ML estimates for known or invented materials (not simulated directly):

SrBa<sub>4</sub>CuO<sub>4</sub>(ZrO<sub>3</sub>)<sub>2</sub> (P4<sub>2</sub>/m, no. 84) by ML-r2SCAN+U => net spin moment 0.001 μ_B/atom